ML-DFT-r2SCAN predicts that ordered Mg0.6Zn0.4O (C2/m) has a valence-band hole effective mass of 1.77 m_e.
ML-r²SCAN+U predicts that Fe2WO5 (C2/c) has a valence-band hole effective mass of 9.5 m_e.
ML-DFT-r2SCAN predicts that RaCaMgSi2O7 (Pnma) has a valence-band hole effective mass of 5.4 m_e.
ML-DFT-r2SCAN gives C4S2F12 (P21/c) a valence-band hole effective mass of 11.2 m_e.
ML-r²SCAN+rVV10 predicts that Sr2Ca2P2O (I4/mmm) has a valence-band hole effective mass of 0.56 m_e.
ML-r²SCAN+rVV10 predicts that C11H9ClCuN9 (P21/m) has a valence-band hole effective mass of 11.2 m_e.
ML-DFT-r2SCAN gives ZnTi2O6 (P42/mnm) a valence-band hole effective mass of 1.69 m_e.
ML-r²SCAN+U predicts that MnP4O12 (P21/c) has a valence-band hole effective mass of 15.0 m_e.
ML-DFT-r2SCAN predicts that Pb4P6N12S (I-43m) has a valence-band hole effective mass of 2.01 m_e.
ML-DFT-r2SCAN predicts that SrZn2MoN4 (I-42m) has a valence-band hole effective mass of 1.06 m_e.
ML-r²SCAN+rVV10 predicts that NaGaGeAs2 (R3m) has a valence-band hole effective mass of 0.33 m_e.
ML-DFT-r2SCAN predicts that NpAs2N7 (Pa-3) has a valence-band hole effective mass of 8.3 m_e.
ML-DFT-r2SCAN gives beta-Dy2B4O9 a valence-band hole effective mass of 8.1 m_e.
ML-r²SCAN+rVV10 gives C34H20N2O8 (P-1) a valence-band hole effective mass of 7.4 m_e.
ML-r²SCAN+U gives MgZnNiTi3O9 (P3) a valence-band hole effective mass of 7.7 m_e.
ML-r²SCAN+rVV10 gives (NO2)AlF4 (P21/c) a valence-band hole effective mass of 17.9 m_e.